Source of all values: a machine-learned model estimating the named method's output, not calculations or measurements. Some random noise has been added.

At the estimated HSE06 hybrid DFT level, the interstitial detachment energy (cost of moving the added interstitial far from the cluster, all species neutral) for one palladium atom in an interstitial position bound to a vacancy with four As on neighbouring lattice sites in Si-I is 2.0 eV.
With estimated HSE06 hybrid DFT, the binding energy (positive if they attract) (between neutral defects) for Ni on Si's site next to Pt on Si's site in diamond cubic Si (Fd-3m) is 0.3 eV.
Here the interstitial trapping energy (energy before capture minus energy after, neutral charge states throughout) for the vacancy-centred P2V cluster in α-germanium with a single nickel interstitial attached is given by estimated HSE06 hybrid DFT as about 3.67 eV.
In this work, the binding energy (neutral defects, energy released on pairing) for a nearest-neighbor Sn_Si–Co_Ge pair in zinc blende SiGe (an ordered alloy) at the estimated HSE06 hybrid DFT level is about 0.4 eV.
Note that the estimated HSE06 hybrid DFT neutral-interstitial binding energy for an extra cobalt atom between lattice sites added to the vacancy-centred Te3V cluster in diamond cubic Si (Fd-3m) is about 1.8 eV.
In estimated HSE06 hybrid DFT, the binding energy (positive if they attract) (between neutral defects) associated with the selenium–sodium complex (Se_Ge–Na_i) in diamond-cubic Ge (Fd-3m, cubic) is about 0.84 eV.
The estimated HSE06 hybrid DFT data give the complex binding energy for neutral pair from neutral constituents (positive = bound) for a pair made of a barium substitutional and interstitial nickel in diamond-cubic Ge as 2.0 eV.
